# Predictions of a model fitted to DFT for materials that may not exist (not simulated directly)

ML-r2SCAN+rVV10 gives intermetallic CeCuSn2Bi (space group Pna21) a reflectance (450 nm) of 58.1 %.
ML-r²SCAN gives Sc6SnGa2Te3 (space group C2/m) a cohesive energy of 4.35 eV/atom.